Machine-learning estimates, not calculations

surrogate HSE06 hybrid DFT predicts that a boron-on-aluminum substitution complexed with a cadmium-on-aluminum substitution in α-aluminium oxide has a complex binding energy (B_Al^{•} + Cd_Al^{•} → (B_Al-Cd_Al)^{••}, positive = bound) of 0.45 eV.